Au3MgBa2As4 (P-4m2, #115); ML-r²SCAN; colour CIELAB (L*) 68.7
PaTh3La3Ge5C2 (Imm2, #44); ML-r²SCAN; colour CIELAB (L*) 73.6